crystal & symmetry & functional & clamped-ion dielectric permittivity ε(∞) \\
\hline
GaCdBaF7 & C2/c, monoclinic & ML-r2SCAN & 2.4 \\
NbCoMn2O6 & R3, rhombohedral & ML-r2SCAN+U and HSE06 & 5.2 \\
NbO2Cl & Cc, monoclinic & ML-HSE06 & 4.3 \\
Al4SrBaO8 & P2_1, monoclinic & ML-HSE06 & 2.8 \\